Estimates from a network trained on simulations (not calculations).

Calculations on Mg on Sn's site in MgSnP2 (I-42d) (in the growth that favours it most) with ML-r2SCAN with HSE06 band edges (remark: further charges may be stable) yield a formation energy with Fermi level in mid gap of 1.70 eV. Calculations on palladium containing dissolved strontium at 600 kelvin with ML-r²SCAN yield a free energy of segregation to grain boundaries of -1.07 eV. Calculations on KCON5 (R3, #146) (at 300 K) with ML-r2SCAN+rVV10 yield an isotopically pure lattice thermal conductivity of 1.05 W/(m K). Calculations on V_O in B4Sn3O12 (P1, #1) with ML-DD-RSH-CAM (remark: further charges may be stable) yield a transition level above valence band (+1/0) of 4.40 eV. Calculations on the cubic Sc3InN(111)/Bi2TeO2(0001) [R3m] interface with ML-r2SCAN+rVV10 (remark: this method failed a lab check) yield a work of separation of 2.16 J/m². Calculations on the trigonal BaMg2Bi2(0001)/orthorhombic MgB7(011) interface with ML-r2SCAN+rVV10 (remark: this method failed a lab check) yield a work of separation of 1.56 J/m². With an ML model of a learned potential, we obtain for amorphous Sb18Te6S59Se17 a density of 3.66 g/cm³. Calculations on VW2ReO12 (P-1, #2) with ML-r²SCAN yield a shear modulus of 35.0 GPa. With ML-r²SCAN, we obtain for La2PtV3Al4 (P-4m2, #115) an estimated band gap of 0.00 eV. With ML-r2SCAN+rVV10 with HSE06 band edges, we obtain for the rhombohedral SrZrN2(10-14)/hexagonal AlN(10-10) heterointerface a valence offset (film less substrate) of 1.36 eV. With ML-HSE06 + SOC, we obtain for Al0.1875Ga0.8125As0.0625P0.9375/AlAs0.125P0.875 on GaAs(001) (remark: this method failed a lab check) an electron barrier from the first layer into the second of -0.30 eV. With ML-r2SCAN+rVV10, we obtain for ZnMgTe2 (Pmma) a hole mass of 0.65 m_e. With ML-r2SCAN+rVV10, we obtain for the tetragonal Ca3BN3(110)/cubic YPd3(111) interface (remark: this method failed a lab check) a work of separation of 1.73 J/m². Calculations on V_O^0 in C13H16O (Cc, #9) (O-rich) with ML-r²SCAN yield a formation energy of 3.26 eV. Calculations on amorphous Si0.62Mg0.17B0.11Al0.1OxNy (N/(N+O) = 0.23) with ML-r2SCAN+rVV10 (remark: a learned potential made the glass) yield a formation energy of -2.46 eV/atom. Calculations on amorphous Al2O3-MgO-SiO2 (42.9 mol% Al2O3 and 12.9 mol% SiO2, balance MgO) with ML-r²SCAN (remark: a learned potential made the glass) yield a formation energy of -3.03 eV/atom.